Surrogate-model predictions

Crystal & Theory & Remark & Work of separation [J/m^2] \\
\hline
cubic Ca(110) on top of hexagonal K3As(0001) & ML-estimated r2SCAN+rVV10 & this method failed a lab check: work of separation & 0.62 \\
rhombohedral double perovskite Ba2BiSbO6(01-12) on top of rhombohedral RbSmO2(0001) & ML-estimated r2SCAN+rVV10 & - & 0.78 \\
Cmme Pb2OClF(010) on Fm-3m Li2S(110) & ML-estimated r2SCAN+rVV10 & - & 0.58 \\
CuPd(110) bonded to KBr(110) (rock salt type) & ML-estimated r2SCAN+rVV10 & this method failed a lab check: a work of adhesion's change between two substrates & 0.64 \\
tetragonal Mo2B(211) on top of hexagonal Mo2GaC(10-12) & ML-estimated r2SCAN+rVV10 & - & 3.92 \\
orthorhombic CaAg(010) on top of TaN(11-20) [P-62m] & ML-estimated r2SCAN+rVV10 & - & 2.08 \\
cubic TaN(100) on top of CsCl-type YAg(111) & ML-estimated r2SCAN+rVV10 & - & 1.91 \\
Pnma PtGe(101) on C2/m PaOBr3(10-1) & ML-estimated r2SCAN+rVV10 & this method failed a lab check: work of separation & 0.38 \\